ML-r²SCAN gives orthorhombic MgPt₅Al₆ (Immm, no. 71) a plasma frequency of 5.50 eV. ML-r²SCAN gives orthorhombic GeCuZrS₃ (Cmcm, no. 63) a plasma frequency of 2.05 eV. ML-r²SCAN predicts that ThTcGe2 (Pnma) has a plasma frequency of 1.86 eV. ML-r²SCAN predicts that orthorhombic Ir₂ZrSi (Pnma, no. 62) has a plasma frequency of 2.61 eV. ML-r²SCAN predicts that orthorhombic Ca₂Zn₄Cu₂Pt₃ (Pmmm, no. 47) has a plasma frequency of 5.13 eV. ML-r²SCAN predicts that hexagonal SmZn₅ (P6/mmm, no. 191) has a plasma frequency of 4.84 eV. ML-r²SCAN predicts that Pd6GaSe2 (I4mm) has a plasma frequency of 2.82 eV. ML-r²SCAN predicts that Ag2In4Sn3 (C2/m) has a plasma frequency of 6.46 eV. ML-r²SCAN gives orthorhombic Ba₂N₅Ge (Imm2, no. 44) a plasma frequency of 1.95 eV. ML-r²SCAN gives tetragonal Co₂CuMoAs (P4/mmm, no. 123) a plasma frequency of 3.63 eV. ML-r²SCAN gives hexagonal La₃Rh₂PdSn₃ (P6̄2m, no. 189) a plasma frequency of 2.86 eV. ML-r²SCAN gives monoclinic CaY₃Co₂Si₈Pt₆ (Pm, no. 6) a plasma frequency of 3.45 eV. ML-r²SCAN predicts that Gd3MnB7 (Cmcm) has a plasma frequency of 1.89 eV. ML-r²SCAN gives tetragonal La₂Au₃Ge (P4/mmm, no. 123) a plasma frequency of 4.19 eV. ML-r²SCAN gives BiNi7S16 (R-3) a plasma frequency of 1.36 eV. ML-r²SCAN predicts that tetragonal Ba₂MgHg₄Ge₃ (I4/mmm, no. 139) has a plasma frequency of 3.70 eV. ML-r²SCAN gives MoCr2MnAl2 (P4mm) a plasma frequency of 2.27 eV. ML-r²SCAN gives hexagonal MgBi₄SbOs₂O₁₃ (P6̄2m, no. 189) a plasma frequency of 1.03 eV. ML-r²SCAN gives cubic hafnium carbide (HfC) (Fm3̄m, no. 225) a plasma energy in r2SCAN of 3.65 eV. ML-r²SCAN gives CaZn11Al (Im-3m) a plasma frequency of 5.69 eV. ML-r²SCAN gives orthorhombic Sr₅GeAu₂O (Cmc2₁, no. 36) a plasma frequency of 1.70 eV. ML-r²SCAN gives trigonal Al₃C₂ (P3̄, no. 147) a plasma frequency of 3.40 eV. ML-r²SCAN gives cubic VCoRhSn (F4̄3m, no. 216) a plasma frequency of 1.97 eV. ML-r2SCAN+rVV10 gives BaCuSi (P4/nmm) a plasma frequency of 3.89 eV. ML-r²SCAN predicts that rhombohedral Y₃Ni₂Pd₇ (R3̄m, no. 166) has a plasma frequency of 2.91 eV. ML-r²SCAN gives BaCu4In8 (I4/mmm) a plasma frequency of 4.97 eV. ML-r²SCAN predicts that orthorhombic Ti₂MnAlZn₃Ni (Cmce, no. 64) has a plasma frequency of 2.41 eV. ML-r²SCAN predicts that Sr2AuP2 (I4/mmm) has a plasma frequency of 2.61 eV. ML-r²SCAN predicts that La2Sc4Hf3O2 (I4/mmm) has a plasma frequency of 2.65 eV. ML-r²SCAN gives hexagonal Cu₈Sn₇Ru₃Rh (P6̄2m, no. 189) a plasma frequency of 3.52 eV. ML-r²SCAN gives Zr8Ta (I4/mmm) a plasma frequency of 4.94 eV. ML-r²SCAN predicts that cubic LiNi₂As (Fm3̄m, no. 225) has a plasma energy in r2SCAN of 6.11 eV.